Neural-network predictions for real and hypothetical materials (not simulated directly).

[ML-r2SCAN] WIr/ZnO(000-1): specific interfacial energy = 1.9 J/m²
[ML-r2SCAN] Zr2Ag/Ge(110): specific interfacial energy = -1.2 J/m²